ML estimates for real and hypothetical materials (not calculations):

- monoclinic Li₂HPO₄ (space group No. 14): ML-DFT (r2SCAN) high-frequency dielectric constant 2.3
- AgBiS2 (space group R-3m), Pb on Bi's site: ML-r2SCAN with HSE06 band edges (remark: further charges may be stable) trap level Et − Ev (0/-1) 0.0 eV
- C15 HfMo₂(111)/cubic TiN(100): ML-r2SCAN+rVV10 (remark: this method failed a lab check) W_sep 3.2 J/m²
- rhombohedral Gd₆OsO₁₂ (space group No. 148): ML-DFT (r2SCAN) predicted energy gap 0.1 eV